Neural-network predictions for known or invented materials (not first-principles results).

formula  method  remark  Young's modulus [GPa]
non-crystalline Ti0.55B0.3P0.15  ML-r²SCAN  a learned potential made the glass; the modulus is about 15% above a fully relaxed glass's  191
non-crystalline Mg0.5Ga0.28Zn0.22O1.14  ML-r2SCAN+rVV10  a learned potential made the glass  110
amorphous S78P13B9 oxide  ML-r2SCAN+rVV10  a learned potential made the glass  43
non-crystalline Si0.63Mg0.34Ti0.03O1.66  ML-r2SCAN+rVV10  a learned potential made the glass  83
non-crystalline In0.05Ge0.14P0.58Te0.23  ML-r2SCAN+rVV10  a learned potential made the glass  33
non-crystalline Ta0.45Zr0.32Ba0.15Ti0.08O2.075  ML-r2SCAN+rVV10  a learned potential made the glass  92
non-crystalline Hf0.54Zr0.39Sr0.07O1.93  ML-r2SCAN+rVV10  a learned potential made the glass  135
non-crystalline B0.75Nb0.2Ta0.05O1.75  ML-r2SCAN+rVV10  a learned potential made the glass  43
a-Co0.57Hf0.12B0.31  ML-r²SCAN  a learned potential made the glass; the modulus is about 15% above a fully relaxed glass's  200
amorphous Zn63Sn33S4  ML-r2SCAN+rVV10  a learned potential made the glass  54
amorphous Ge45As26Te29  ML-r2SCAN+rVV10  a learned potential made the glass  37
amorphous Ti91Ge9 oxide  ML-r2SCAN+rVV10  a learned potential made the glass  117
non-crystalline SrTaOxNy (Sr:Ta = 89:11, O:N = 60:40)  ML-r2SCAN+rVV10  a learned potential made the glass  48
non-crystalline Ca0.4Hf0.28Sn0.26Ga0.06O1.57  ML-r2SCAN+rVV10  a learned potential made the glass  106
non-crystalline As0.57P0.19Se0.04S0.2  ML-r2SCAN+rVV10  a learned potential made the glass  24
amorphous Hf83Pb17 oxynitride with 20% N  ML-r2SCAN+rVV10  a learned potential made the glass  124
non-crystalline Ge0.18As0.25Se0.48S0.09  ML-r2SCAN+rVV10  a learned potential made the glass  17
non-crystalline Ga0.39In0.35Sn0.26O1.63  ML-r2SCAN+rVV10  a learned potential made the glass  118
amorphous Mo38Mg31Zr24Ni7 oxide  ML-r2SCAN+rVV10  a learned potential made the glass  84
amorphous La85Mo15 oxide  ML-r2SCAN+rVV10  a learned potential made the glass  75
non-crystalline La0.6Zn0.4O1.3  ML-r2SCAN+rVV10  a learned potential made the glass  78
a-Co0.65W0.18B0.17  ML-r²SCAN  a learned potential made the glass; the modulus is about 15% above a fully relaxed glass's  198
a-Fe0.75Mo0.11Si0.14  ML-r²SCAN  a learned potential made the glass; the modulus is about 15% above a fully relaxed glass's  155
amorphous As9Sn6S85  ML-r2SCAN+rVV10  a learned potential made the glass  12
non-crystalline Si0.82Bi0.18O1.91  ML-r2SCAN+rVV10  a learned potential made the glass  58
amorphous Ni55P32Y13  ML-r²SCAN  a learned potential made the glass; the modulus is about 15% above a fully relaxed glass's  119
non-crystalline Ge0.54Sb0.16Te0.14Se0.16  ML-r2SCAN+rVV10  a learned potential made the glass  41
non-crystalline In0.05Ge0.11Sb0.34Se0.5  ML-r2SCAN+rVV10  a learned potential made the glass  23
non-crystalline Zn0.47Ga0.27Nb0.14Sn0.12O1.465  ML-r2SCAN+rVV10  a learned potential made the glass  100
amorphous Ge26Sb14Te60  ML-r2SCAN+rVV10  a learned potential made the glass  23
non-crystalline TiOxNy (O:N = 25:75)  ML-r2SCAN+rVV10  a learned potential made the glass  172
non-crystalline Ti0.6Si0.4O2  ML-r2SCAN+rVV10  a learned potential made the glass  82